Machine-learning estimates, not calculations

corundum (Al2O3), substitutional Fe on the Al site next to the K interstitial by ML-HSE06 => association energy for Fe_Al(+2) + K_i(+1) → Fe_Al–K_i(+3) -0.68 eV
monoclinic ZrO2, complex of the Ba-on-Zr substitution and Si occupying one Zr site at nearest-neighbour separation by ML-predicted HSE06 => fixed-charge binding energy for Ba_Zr(-2) + Si_Zr(0) → Ba_Zr–Si_Zr(-2) 1.19 eV